Learned estimates of DFT results for possibly hypothetical materials (not calculations)

According to ML-r²SCAN, LaHfFe4Rh in P4/mmm has an absorptive part ε_2 of the interband dielectric function averaged from 800 to 2500 nm of 42.9.

According to ML-r²SCAN+U, Sc4ZnCrNi2O11 in P-1 has a transverse contraction ratio of 0.321.